Output of a DFT surrogate (not first-principles results):

PbBiAlTiO6 in P-1 was studied in ML-r2SCAN shifted to the HSE06 gap, where its Abbe number equals 21.
Within ML-r2SCAN+rVV10 shifted to the HSE06 gap, Cs14K3Rb15H32 in P1 is found to have a Abbe number of 16.
Within ML-r2SCAN+rVV10 shifted to the HSE06 gap, Rb3PSe4 in P21212 is found to have a Abbe number of 13.
C8H8ClN3O2S in P-1 was studied in ML-r2SCAN+rVV10 shifted to the HSE06 gap, where its Abbe number equals 21.
Bi2SeO5 in P21/c was studied in ML-r2SCAN shifted to the HSE06 gap, where its Abbe number equals 22.
Within ML-r2SCAN shifted to the HSE06 gap, CsSc(CO3)2 in P1 is found to have a Abbe number of 51.
Within ML-r2SCAN+rVV10 shifted to the HSE06 gap, C2H5IN6PbS in P21/c is found to have a Abbe number of 18.
Within ML-r2SCAN+U shifted to the HSE06 gap, MgZnCr4O12 in C2/m is found to have a Abbe number of 11.
CsTeO3F in C2/m was studied in ML-r2SCAN+rVV10 shifted to the HSE06 gap, where its Abbe number equals 40.
Mg3CaV2O9 in P-3m1 was studied in ML-r2SCAN shifted to the HSE06 gap, where its Abbe number equals 13.
Within ML-r2SCAN shifted to the HSE06 gap, Mg31ZnO32 in P21 is found to have a Abbe number of 67.
C18H18N8NiO2 in P-1 was studied in ML-r2SCAN shifted to the HSE06 gap, where its Abbe number equals 23.